Estimates, from a fitted model

ML-estimated refractive index
HReS<sub>4</sub> is 2.65
SmTlO2 is 2.36
Ba3Sn2SO9 (C2/m) is 1.91
BaMnTeO<sub>6</sub> is 1.98
Zr0.03Hf0.97NF is 2.30
Ba3Y2B4O12 is 1.77
NaIn(GeS<sub>3</sub>)<sub>2</sub> is 2.28
ZnBrCl (Pnma) is 1.77
PtSn<sub>6</sub>Te<sub>10</sub> is 3.92
NiH4PdCl3 (P63/mmc) is 1.92
K<sub>2</sub>Al<sub>2</sub>Ge<sub>3</sub>H<sub>4</sub>O<sub>12</sub> is 1.58
BaTi<sub>3</sub>S<sub>7</sub> is 3.12
HIn(SeO<sub>3</sub>)<sub>2</sub> is 1.83
Ni<sub>3</sub>PdSe<sub>2</sub>(BiSe<sub>3</sub>)<sub>2</sub> is 3.80
Li<sub>2</sub>Co<sub>2</sub>Te<sub>3</sub>Se<sub>12</sub> is 3.76
AgCd<sub>0.3</sub>Ca<sub>0.7</sub>F<sub>3</sub> is 1.56